Estimates, from a fitted model

Table. ML-estimated band gap energy [electron volts].
CsNb3Se2S12 is 1.63
Ba2ScSbSe5 is 1.67
LiSb3SrS6 is 1.71
AgBi2S3W0.05Cl0.95 is 1.21
K2BaAgSe4 is 1.65
AlSi6N9 is 5.57
ZrGeTe2Se7 is 1.10
BaNbS2N is 1.19
Al1.98In0.02S3 is 3.92
CsAg2SeS6 is 2.26
Tl4Hf3Se14 is 1.11
Fe(NCO)2 is 3.38
SrBaCdTeO6 is 3.64
AgCd3NO6 is 2.69
Nd4Rb5MnTi6O24 is 2.78
KFeSiS4 is 1.86
Ba3Ho2V4S16 is 1.62
Zn0.64Mn0.36O is 3.06
Cu2CdGe0.9Si0.1S4 is 2.08
Sr0.9Ba0.1O1.968 is 4.31
Cs0.9Rb0.1Br is 6.91
Cs2Sm2Sb2Se9 is 1.50
Rb2ZnGe2O6 is 4.72
CsCuTe3Se is 0.84
CsPbBr1.9Cl1.1 is 2.52
Al2SnTe3 is 1.27
Li2InGaS4 is 3.62
Pr2PCl3 is 1.96
YNC3O6 (Pnma) is 5.58
B2Br2CoH6 is 4.02
CaCuSCl is 3.09
Tb2Tl2Co2O7 is 1.50